Estimates for ideal, clean interfaces

At the ML-estimated r2SCAN+rVV10 level, a P4/mmm MnIr(110)/P4̄3m Cu₃TaSe₄(110) stack (remark: this method failed a lab check: work of separation) shows a work of interfacial separation of 1.9 J m⁻². According to ML-estimated r2SCAN+rVV10, P-3m1 Ti2O(0001) on I222 Ag2BaSnSe4(001) (remark: this method failed a lab check: work of separation) has a work of interfacial separation of 2.6 J m⁻². At the ML-estimated r2SCAN+rVV10 level, an Ia3̄ Lu₂O₃(100)/Fm3̄m KCl(100) stack shows a work of interfacial separation of 0.9 J m⁻². At the ML-estimated r2SCAN+rVV10 level, P-6m2 NbN(10-11) on F-43m CdTe(110) (remark: this method failed a lab check: work of separation) shows a work of interfacial separation of 1.9 J m⁻². According to ML-estimated r2SCAN+rVV10, a Pm3̄m SrHg(110)/P2₁3 RuSi(110) stack (remark: this method failed a lab check: work of separation) has a work of interfacial separation of 2.2 J m⁻². According to ML-estimated r2SCAN+rVV10, a Fm3̄m Rh(110)/C2/m Hf₂Te(001) stack has a work of interfacial separation of 3.2 J m⁻². At the ML-estimated r2SCAN+rVV10 level, I4/mcm Hf2Ge(112) on R-3 CaSnO3(0001) (remark: this method failed a lab check: work of separation) shows a work of interfacial separation of 1.3 J m⁻². According to ML-estimated r2SCAN+rVV10, the RuAl(110)/V₂C(111) interface (remark: this method has passed no lab check, and failed one on pairs that react) has a work of separation (WoS) of 3.9 J m⁻². At the ML-estimated r2SCAN+rVV10 level, a R3̄c TeO₃(112̄0)/C2/c LiTa₃O₈(110) stack shows a work of interfacial separation of 1 J m⁻². According to ML-estimated r2SCAN+rVV10, Pnma ZrGe(001) on F-43m BN(110) (remark: this method failed a lab check: work of separation) has a work of interfacial separation of 1.3 J m⁻². At the ML-estimated r2SCAN+rVV10 level, a Pnnm Bi₂O₂S(021)/P4₃2₁2 Cu₂S(102) stack shows a work of interfacial separation of 0.8 J m⁻². At the ML-estimated r2SCAN+rVV10 level, a R3̄c IrF₃(101̄1)/I4̄2d SiO₂(001) stack shows a work of interfacial separation of 1.6 J m⁻². According to ML-estimated r2SCAN+rVV10, Fm-3m TiN(100) on Pm-3m SrZrO3(100) (remark: this method failed a lab check: work of separation) has a work of interfacial separation of 2.2 J m⁻². At the ML-estimated r2SCAN+rVV10 level, a Pm3̄m YPd₃(100)/R3̄m Ti₅Al₂C₃(0001) stack shows a work of interfacial separation of 4.6 J m⁻². At the ML-estimated r2SCAN+rVV10 level, a P3̄m1 HfTe₂(0001)/I4/mcm Hf₂Ge(101) stack shows a work of interfacial separation of 1 J m⁻². According to ML-estimated r2SCAN+rVV10, the Rh(111)/N-terminated MoN(112̄0) interface (remark: this method has passed no lab check, and failed one on pairs that react) has a work of separation (WoS) of 2.8 J m⁻².